Crystal & Space group & Case & Method & Remark & Result \\
\hline
RbNiF3 (rubidium nickel fluoride) & Pm-3m & - & ML-r²SCAN+U & - & mean electron effective mass 4.1 m_e \\
PbSn gate electrode on amorphous Al2O3 & - & - & ML-r²SCAN & a learned potential made the glass; this method failed a lab check & effective work function 4.20 eV \\
Co3NbO8 (cobalt niobium oxide) & P1 & - & ML-r²SCAN+U and HSE06 & - & static dielectric constant 14.5 \\
Li3Y3Ge6TeO20 & Fdd2 & - & ML-r²SCAN & - & hole mass 8.2 m_e \\
LuPt2Ge & Pnma & (101) surface & ML-PBEsol & - & work function 3.56 eV \\
BaHf2Ge2 & I4/mmm & - & ML-r²SCAN & - & phonon-limited resistivity at 300 K 53 μΩ cm \\
Ta3InN (tantalum indium nitride) & Cmcm & neutral missing In atom, under indium-rich conditions & ML-r²SCAN & - & formation energy 1.54 eV \\
RbZnScS3 (rubidium zinc scandium sulfide) & Cmcm & neutral missing S atom, under sulfur-rich conditions & ML-r²SCAN+rVV10 & - & formation energy 3.27 eV \\
Tl2TbScTe4 (thallium terbium scandium telluride) & P2/m & - & ML-r²SCAN+rVV10 & - & hole mass 0.225 m_e \\
Ni0.58Fe0.34Ir0.08 metallic glass & - & - & ML-r²SCAN & a learned potential made the glass & formation energy 0.05 eV/atom \\
a-SiO2/a-HfO2 heterostructure with a ternary oxide interlayer of 75 cation% Ga and 25 cation% In & - & - & ML-r²SCAN & a learned potential made the glass; this method failed a lab check; the HfO2 is largely crystalline & threshold shift 0.047 V \\
BaHfSi3O9 & P-6c2 & Cs-for-Ba substitution, in the growth limit that most favours this defect & ML-r²SCAN with HSE06 band edges & further charges may be stable & formation energy with Fermi level in mid gap 0.14 eV \\
Ta2VB2 (tantalum vanadium boride) & Cmmm & (310) surface plane & ML-r²SCAN & - & work function 4.41 eV \\
a-SiO2/a-HfO2 heterostructure with a ternary oxide interlayer of 75 cation% Yb and 25 cation% Rb & - & - & ML-r²SCAN & a learned potential made the glass; this method failed a lab check; the HfO2 is largely crystalline & threshold shift -0.760 V \\
Pa4Cu2H16C21O15 & Pnma & - & ML-r²SCAN+rVV10 & - & shear modulus 15.6 GPa \\
LaAl0.5Sc0.5O3/SrTiO3 interface (substrate: AgNbO3(001)) & - & - & an ML model of a dielectric-dependent hybrid with spin–orbit coupling & this method failed a lab check & hole barrier from the first layer into the second -0.30 eV \\
ordered Li2HfW0.125Mo0.875O6 & R3 & (0001) surface plane, from the bulk band edges & ML-r²SCAN+U & - & ionization energy 7.46 eV \\
β-Al1.25In0.5Ga0.25O3/β-Al0.5In0.25Ga1.25O3 interface (substrate: β-Ga2O3(010)) & - & - & an ML model of a dielectric-dependent hybrid with spin–orbit coupling & this method failed a lab check & hole barrier from the first layer into the second -0.24 eV \\
Na2SnTeO6 & P-1 & - & ML-r²SCAN & - & bulk modulus 100 GPa \\
SrEr2O4 & Pnma & (302) surface, from the bulk band edges & ML-r²SCAN & 4f levels left out & ionization energy 5.41 eV \\
a-Al0.56Si0.29Mg0.15O1.57 & - & - & ML-r²SCAN & a learned potential made the glass & estimated gap with tail states 4.22 eV \\
Mg3In4Te9 & C2 & - & ML-r²SCAN & - & mean lattice thermal conductivity with one isotope of each element at 300 K by the Boltzmann equation in r2SCAN 2.51 W/(m K) \\
Ga5As3S3 & Pmm2 & Cl-for-S substitution, in the growth limit that most favours this defect & ML-r²SCAN with HSE06 band edges & further charges may be stable & formation energy with Fermi level in mid gap 0.42 eV \\
CaZn2As2 & P-3m1 & Co on Zn's site & ML-HSE06 & further charges may be stable & transition level above valence band (0/-1) 0.63 eV \\
BaLa3Al4Pt4Au & Cmm2 & - & ML-r²SCAN & - & bulk modulus 78 GPa \\
amorphous In40Ge31Si29 oxide & - & - & ML-r²SCAN+rVV10 & a learned potential made the glass & formation energy -2.11 eV/atom \\
La2Ho9MgGa3Hg4Pt12 & P1 & - & ML-r²SCAN & - & plasma frequency 2.48 eV \\
a-As0.43Sb0.22Se0.35 & - & - & ML-r²SCAN+rVV10 & a learned potential made the glass & density 5.02 g/cm³ \\
interface between LaNi3 and SiGe(100) & - & - & ML-r²SCAN & - & interface energy -0.91 J/m² \\
HfGe2 (hafnium germanide) & P6222 & - & ML-r²SCAN+rVV10 & - & shear modulus 95 GPa \\
Cd2O(OK)2 & P-3m1 & - & ML-r²SCAN+rVV10 & - & hole mass 2.11 m_e \\
LiUO3Cl & C2 & - & ML-r²SCAN+rVV10 & - & mean electron effective mass 16.7 m_e \\